non-crystalline Sn₀.₄₅Al₀.₃₁In₀.₁₆Ga₀.₀₈Ox was studied in ML-r2SCAN+rVV10 (remark: a learned potential made the glass), where its tensile modulus equals 135 GPa.

a-Co–Si (73 at.% Co and 27 at.% Si) was studied in ML-r2SCAN (remark: a learned potential made the glass; the modulus is about 15% above a fully relaxed glass's), where its tensile modulus equals 179 GPa.

amorphous Y53B22Ir15Si10 was studied in ML-r2SCAN (remark: a learned potential made the glass; the modulus is about 15% above a fully relaxed glass's), where its tensile modulus equals 67 GPa.

Within ML-r2SCAN+rVV10, non-crystalline Zn₀.₆₈In₀.₂₅Bi₀.₀₇Ox (remark: a learned potential made the glass) is found to have a tensile modulus of 90 GPa.

Within ML-r2SCAN+rVV10, non-crystalline Si₉N (mass density 2.382 g cm⁻³) (remark: a learned potential made the glass) is found to have a tensile modulus of 124 GPa.

non-crystalline Zn₀.₅₁Si₀.₂₅Mg₀.₂₄Ox was studied in ML-r2SCAN+rVV10 (remark: a learned potential made the glass), where its tensile modulus equals 93 GPa.

amorphous As30Ge12Se28S30 was studied in ML-r2SCAN+rVV10 (remark: a learned potential made the glass), where its tensile modulus equals 15 GPa.

amorphous Te50B27Si23 oxynitride with 22% N was studied in ML-r2SCAN+rVV10 (remark: a learned potential made the glass), where its tensile modulus equals 55 GPa.

Within ML-r2SCAN, a-Co–Ta–P (68 at.% Co, 11 at.% Ta and 21 at.% P) (remark: a learned potential made the glass; the modulus is about 15% above a fully relaxed glass's) is found to have a tensile modulus of 178 GPa.

Within ML-r2SCAN+rVV10, non-crystalline Zn₀.₅₃Hf₀.₃W₀.₁₄Sn₀.₀₃Ox (remark: a learned potential made the glass) is found to have a tensile modulus of 95 GPa.

non-crystalline GaBiOx (Ga:Bi = 64:36) was studied in ML-r2SCAN+rVV10 (remark: a learned potential made the glass), where its tensile modulus equals 69 GPa.

Within ML-r2SCAN+rVV10, non-crystalline NbMgOx (Nb:Mg = 91:9) (remark: a learned potential made the glass) is found to have a tensile modulus of 68 GPa.

non-crystalline SiNH (atomic ratio Si:N:H = 73:22:5, mass density 2.355 g cm⁻³) was studied in ML-r2SCAN+rVV10 (remark: a learned potential made the glass), where its tensile modulus equals 126 GPa.

Within ML-r2SCAN+rVV10, non-crystalline Hf–Ge–Se (41 at.% Hf, 15 at.% Ge and 44 at.% Se) (remark: a learned potential made the glass) is found to have a tensile modulus of 71 GPa.

non-crystalline Ca–H (57 at.% Ca and 43 at.% H, mass density 1.881 g cm⁻³) was studied in ML-r2SCAN+rVV10 (remark: a learned potential made the glass), where its tensile modulus equals 32 GPa.

amorphous Ni73Zr27 oxynitride with 19% N was studied in ML-r2SCAN+rVV10 (remark: a learned potential made the glass), where its tensile modulus equals 119 GPa.